In place of calculations or measurements, all entries below give a machine-learned model's estimate of what the named method would yield. Some random noise has been added.

The surrogate HSE06 hybrid DFT prediction for the incremental binding energy (separate cluster and interstitial minus the combined complex, all neutral) of the defect in germanium made by adding a single Cr interstitial to the vacancy-centred S3V cluster is 2.2 eV.
Result for La on Ge's site next to interstitial Ni in diamond-cubic Ge (Fd-3m), surrogate HSE06 hybrid DFT level, binding energy (neutral defects, positive if bound): 2.15 eV.
Going by surrogate HSE06 hybrid DFT, the binding energy (positive = bound) for neutral pair from neutral constituents for the arsenic-lithium pair (As(Te)–Li(i)) in cubic ZnTe should be about 2.2 eV.
With the surrogate r2SCAN+rVV10 functional, the interfacial work of separation for Pd(111) bonded to polar orthorhombic hafnia-structured HfO2(110) with H at a dose of 4.1e14 cm^-2 in between (remark: this method failed a lab check: a work of adhesion's change between two substrates) works out to about 1.6 J m-2.
